Estimates from a network trained on simulations for known or invented materials:

With ML-r2SCAN+rVV10, we obtain for SrPb₂S₃ (space group C2/m, monoclinic) a directionally averaged lattice thermal conductivity κl at 300 K for a monoisotopic composition (Peierls–Boltzmann equation, r2SCAN) of 1.35 W/(m·K).

Calculations on NaZr2(PO4)3 (space group R-3c) with ML-r²SCAN (remark: without LO-TO splitting) yield an ω_max(Γ) of 1219 cm^-1.

With ML-r²SCAN, we obtain for Co₄ReB₆W₄C (space group P1, triclinic) a bulk modulus K of 335 GPa.

Calculations on Hf₂TiIn (space group P4/mmm, tetragonal) with ML-r²SCAN yield a shear modulus G of 53 GPa.

Calculations on BeNb₂O₆(001) surface (space group Pmma, orthorhombic) (from the bulk band edges) with ML-r²SCAN yield a VBM depth below vacuum of 7.84 eV.

Calculations on Ti₀.₅₇Nb₀.₃₄Si₀.₀₉O₂.₁₇ glass with ML-r²SCAN (remark: a learned potential made the glass) yield a dielectric constant κ (static) of 24.1.

With ML-HSE06, we obtain for an O self-interstitial (Oᵢ) in HoCoB₅O₁₀ (space group P2₁/c, monoclinic) (remark: further charges may be stable; 4f levels left out) a charge-state transition level (0/-) referenced to the VBM of 2.29 eV.

With ML-r²SCAN, we obtain for Sr₀.₇₂Ge₀.₁₉B₀.₀₉O₁.₂₃₅ glass (remark: a learned potential made the glass) a dielectric constant κ (static) of 12.1.

With ML-r2SCAN+rVV10, we obtain for the Cu(111)/PbWO₄(001) interface (remark: this method failed a lab check) a reversible work per unit area to separate the interface into two free surfaces of 0.65 J/m^2.

Calculations on the interface between Si₀.₈Ga₀.₂O₁.₆₃P₀.₁₈ and GaN with ML-r2SCAN with hybrid band edges (remark: a learned potential made the glass; this method failed a lab check) yield a conduction-band offset ΔEc (insulator relative to the semiconductor) of 3.40 eV.

With ML-HSE06, we obtain for Ba₄CaMn₂V₄Cu₂F₃₅(101) surface (space group C2, monoclinic) (from the bulk band edges) a VBM depth below vacuum of 7.64 eV.

Calculations on Ga₀.₁₆As₀.₁₈Se₀.₂₂S₀.₄₄ glass with ML-r2SCAN+D3 (remark: a learned potential made the glass) yield an energy of formation of -0.26 eV atom⁻¹.

Calculations on V in contact with SiGe(110) with ML-r²SCAN yield an interface energy per unit area of 0.22 J/m^2.

With ML-r²SCAN, we obtain for non-crystalline Fe₀.₅₅Co₀.₃₂B₀.₁₃ (remark: a learned potential made the glass; the modulus is about 15% above a fully relaxed glass's) an E of 164 GPa.

With ML-r²SCAN, we obtain for InRh₂(210) surface (space group Fd-3m, cubic) a vacuum work function of 4.53 eV.

Calculations on Mg₂Ba₃Si (space group R-3m, rhombohedral) with ML-r²SCAN yield a shear modulus G of 11.2 GPa.

Calculations on amorphous Sr55Sb36Mg9 oxide with an ML model of a learned potential yield a volumetric mass density of 4.41 g cm⁻³.

Calculations on C₈H₇YO₉(011) surface (space group P-1, triclinic) (from the bulk band edges) with ML-HSE06 yield a VBM depth below vacuum of 7.58 eV.

With ML-r2SCAN with HSE06's shift, we obtain for In₀.₁₁Sb₀.₀₇Te₀.₈₂ glass (remark: a learned potential made the glass; this method failed a lab check) an estimated Tauc bandgap Eg of 0.59 eV.

Calculations on Sn migration by the vacancy mechanism in CaSn2Te3 (space group I4/mmm) (charge: 2, path: the easiest) with ML-r2SCAN on a learned potential's paths yield a migration energy barrier of 1.11 eV.

With ML-r²SCAN, we obtain for the (11-21) surface plane of HfSe₂ (hafnium diselenide) (space group P-62m, hexagonal) a VBM depth below vacuum of 5.82 eV.

With ML-r2SCAN+rVV10, we obtain for Cs5PSe3SCl2 (space group Cm) an electron effective mass of 1.02 m0.

With ML-r2SCAN+rVV10, we obtain for Rh(001) on Pd2Si(0001) (Fe2P structure) (remark: this method failed a lab check) a reversible work per unit area to separate the interface into two free surfaces of 3.95 J/m^2.

Calculations on V₆C₅(10-12) covered by Cu₃TaSe₄(110) with ML-r2SCAN+rVV10 (remark: this method failed a lab check) yield a work per unit area to separate the interface into two free surfaces of 1.40 J/m^2.

Calculations on the ScF₃(110)/CaPtO₃(011) interface with ML-r2SCAN+rVV10 with HSE06 band edges yield a band offset VBM(film) − VBM(substrate) of -3.90 eV.

With ML-r2SCAN with hybrid band edges, we obtain for the interface between Ta₀.₉La₀.₁O₂.₄ and InGaAs₂ (remark: a learned potential made the glass; this method failed a lab check) a conduction-band offset ΔEc (insulator relative to the semiconductor) of 2.11 eV.

Calculations on K₂AgMnCl₅ (space group Cmc2₁, orthorhombic) with ML-r2SCAN+U yield an estimated Eg of 3.46 eV.

Calculations on the Al₀.₅₆₂₅Ga₀.₄₃₇₅As₀.₀₆₂₅P₀.₉₃₇₅/AlAs₀.₄₃₇₅P₀.₃₁₂₅Sb₀.₂₅ heterojunction grown on GaP(001) with ML-HSE06 with spin–orbit coupling (remark: this method failed a lab check) yield a band offset CBM(second layer) − CBM(first layer) of -0.32 eV.

Calculations on Sc₂MnB₂ (space group Pc, monoclinic) with ML-r²SCAN yield a shear modulus G of 92 GPa.

With ML-r2SCAN with HSE06's shift, we obtain for Nb₀.₃₅Te₀.₂₆Si₀.₂₅Ti₀.₁₄O₂.₁₇₅ glass (remark: a learned potential made the glass; this method failed a lab check) an estimated Tauc bandgap Eg of 3.96 eV.

With ML-r²SCAN, we obtain for VS₂I₂ (space group C2/m, monoclinic) an estimated Eg of 1.23 eV.

Calculations on crystalline Nb3VN4 on amorphous ZrO2 with 7 O/nm² between them with ML-r²SCAN (remark: a learned potential made the glass) yield a work of separation with slabs frozen at the interface geometry of 4.10 J/m^2.